Estimates for ideal, clean interfaces

ML-estimated r²SCAN+rVV10 run on tetragonal SrGa4(101)/orthorhombic GeSe(100) (remark: this method failed a lab check: work of separation) finished: work of separation W_sep = 0.83 J m-2
ML-estimated r²SCAN+rVV10 run on tetragonal MnIr(110)/orthorhombic BaZnOS(011) (remark: this method failed a lab check: work of separation) finished: work of separation W_sep = 1.57 J m-2
ML-estimated r²SCAN+rVV10 run on hexagonal Ti5Si3(0001)/monoclinic NbTe2(20-1) finished: work of separation W_sep = 2.04 J m-2
ML-estimated r²SCAN+rVV10 run on cubic LuNiSb(110)/rhombohedral RbDyS2(10-14) finished: work of separation W_sep = 1.13 J m-2
ML-estimated r²SCAN+rVV10 run on cubic Mo(110)/tetragonal MgAs4(100) (remark: this method failed a lab check: work of separation) finished: work of separation W_sep = 2.75 J m-2
ML-estimated r²SCAN+rVV10 run on trigonal SrSb2O6(11-20)/monoclinic CaAl4O7(100) finished: work of separation W_sep = 1.98 J m-2
ML-estimated r²SCAN+rVV10 run on orthorhombic Sr2GeSe4(100)/orthorhombic MgTe2O5(001) finished: work of separation W_sep = 0.76 J m-2
ML-estimated r²SCAN+rVV10 run on SiO2(101) (α-cristobalite structure) covered by Pb(111) (remark: this method failed a lab check: a work of adhesion's change between two substrates) finished: work of separation W_sep = 0.21 J m-2
ML-estimated r²SCAN+rVV10 run on orthorhombic Ga(001)/monoclinic PbTi3O7(001) (remark: this method failed a lab check: work of separation) finished: work of separation W_sep = 0.75 J m-2
ML-estimated r²SCAN+rVV10 run on Ti-terminated TiB2(0001) (aluminium diboride structure) covered by Zn(0001) (remark: this method has passed no lab check, and failed one on pairs that react) finished: work of separation W_sep = 3.54 J m-2
ML-estimated r²SCAN+rVV10 run on orthorhombic BaPd(010)/cubic Fe4N(110) finished: work of separation W_sep = 1.68 J m-2
ML-estimated r²SCAN+rVV10 run on Pnma PdSi(011) on Fm-3m Au(111) finished: work of separation W_sep = 2.44 J m-2